Output of a DFT surrogate for materials that may not exist (not simulated directly):

When the (111) surface of Cs2Se (Fm-3m) is calculated with ML-r2SCAN+rVV10, the ionization energy is 2.74 eV.
We ran ML-r²SCAN on the (001) surface plane of SrCaSc2O5 (strontium calcium scandium oxide) (P21, No. 4) and found that its ionization energy is 4.66 eV.
We ran ML-r²SCAN on the (130) surface plane of CaAl2O4 (calcium aluminum oxide) (Pnma, No. 62) and found that its ionization energy is 5.57 eV.
We ran ML-r2SCAN+rVV10 on the (110) surface plane of Zn3(PO4)2 (Pba2, No. 32) and found that its ionization energy is 7.51 eV.
We ran ML-r²SCAN on the (001) surface plane of Sr3Fe2O6 (strontium iron oxide) (I4/mmm, No. 139) and found that its ionization energy is 3.82 eV.
We ran ML-r2SCAN+rVV10 on the (010) surface plane of MnSiP5 (Cm, No. 8) and found that its ionization energy is 5.15 eV.
We ran ML-r²SCAN on the (111) surface of CdAl4Te7 (P21) and found that its ionization energy is 5.51 eV.
When the (11-20) surface plane of AgBaSb (silver barium antimonide) (P63/mmc, No. 194) is calculated with ML-r²SCAN, the ionization energy is 3.59 eV.
We ran ML-r²SCAN on the (11-1) surface of AuInHfO5 (C2/c) and found that its ionization energy is 6.57 eV.
When the (0001) surface plane of ordered Cs0.5Na0.5TmO2 (P-6m2, No. 187) is calculated with ML-r2SCAN+rVV10 (remark: 4f levels left out), the ionization energy is 1.79 eV.
When the (010) surface plane of Mn2Fe3Cu4O10 (manganese iron copper oxide) (C2/m, No. 12) is calculated with ML-r²SCAN, the ionization energy is 4.77 eV.
When the (01-1) surface plane of InVO4 (indium vanadium oxide) (P-1, No. 2) is calculated with ML-r2SCAN+rVV10, the ionization energy is 7.44 eV.